- Ag5Ge3 (I4/mcm): ML-r²SCAN vibrational free energy (100 K) 8.9 meV/atom